Properties predicted by machine learning (not first-principles results):

We ran ML-r2SCAN+rVV10 with HSE06 band edges on CuAu(101)/K-terminated KMgF₃(001) (cubic perovskite type) and found that its electron barrier is 5.84 eV.
We ran an ML model of a dielectric-dependent hybrid + spin-orbit coupling on the AgNbO₃–PbTiO₃ heterointerface, coherently strained to (001)-oriented CaZr₀.₅Ge₀.₅O₃ (remark: this method failed a lab check) and found that its electron barrier from the first layer into the second is 0.55 eV.
We ran ML-r²SCAN on Sc3Ag2Au2 in Pnma and found that its shear modulus is 34.3 GPa.
When the Sr_Ti + Ti_Sr antisite pair in Ba₈SrCaTi₂Nb₄O₂₄ in R-3m (charge: 0) is calculated with ML-r²SCAN, the energy to exchange two nearby atoms is 3.22 eV.
When ScB₁₂/Si(001), with interfacial La is calculated with ML-r2SCAN with HSE06 band edges (remark: this method failed a lab check), the electron barrier is 0.19 eV.
When amorphous BaZrO3 on 4H-SiC is calculated with ML-r2SCAN with hybrid band edges (remark: a learned potential made the glass; this method failed a lab check), the electron barrier is 0.24 eV.
When silver tantalate in Cmcm is calculated with ML-r²SCAN, the electronic permittivity by r2SCAN is 5.97.
When the BiScO₃–LaAl₀.₅Sc₀.₅O₃ heterointerface, coherently strained to (001)-oriented Ba₀.₅Ca₀.₅HfO₃ is calculated with an ML model of a dielectric-dependent hybrid + spin-orbit coupling (remark: this method failed a lab check), the hole barrier from the first layer into the second is 0.75 eV.
When Si₀.₇Sr₀.₃O₁.₁₅₄N₀.₃₆₄ glass is calculated with an ML model of a learned potential, the density is 3.20 g/cm³.
When Sr₃Ca₂Po₅ in Immm is calculated with ML-r2SCAN+rVV10, the mean lattice thermal conductivity with one isotope of each element at 300 K by the Boltzmann equation in r2SCAN is 3.7 W/(m K).
We ran ML-r²SCAN on SiO₂/HfO₂ (amorphous, oxide dipole layer with La/Ti = 50/50) (remark: a learned potential made the glass; this method failed a lab check; the HfO2 is largely crystalline) and found that its threshold shift is -0.355 V.
When Sc₁₅NbAg₃Ge₃₄ in Cm is calculated with ML-r²SCAN, the formation energy is -0.45 eV per atom.